These calculated values have been blurred a little, so none is exact.

System: Fe_Al, Fe_Ga or Fe_In at the In<sub>0.5</sub>Al<sub>0.5</sub>P/In<sub>0.5</sub>Ga<sub>0.5</sub>P(001) interface (areal density 1.55 × 10¹⁴ cm⁻²); functional: approximate HSE; impurity segregation energy (interface minus bulk In<sub>0.5</sub>Ga<sub>0.5</sub>P): 0.06 eV.
The predicted Schottky barrier Φ<sub>n</sub> for IrGe deposited on ZnS(001) (remark: this method failed a lab check: a barrier's change between two contacts on one III–V crystal; this method failed a lab check: a barrier's change between two nitrides or other such compounds on Si or Ge), using approximate r2SCAN with HSE06 band edges, is about 1.29 eV.
We consider the Si<sub>0.5</sub>Ge<sub>0.5</sub>/amorphous Ti<sub>0.50</sub>(Si,Ge)0.50 interface (sample 17) with Ga in place of Si at site 1 of layer 3 (neighboring atoms: 3 Ge and 1 Si), for which the approximate r2SCAN (VASP, relaxed, k points: 4) ΔE<sub>seg</sub> (bulk reference) is -0.23 eV.
We report the approximate r2SCAN+rVV10 with HSE06 band edges valence band offset E<sub>v</sub>(GdTaO<sub>4</sub>) − E<sub>v</sub>(Sb<sub>2</sub>Te<sub>3</sub>) for a M'-type GdTaO<sub>4</sub>(001)/rhombohedral Sb<sub>2</sub>Te<sub>3</sub>(0001) heterostructure (remark: 4f levels left out) as -2.88 eV.
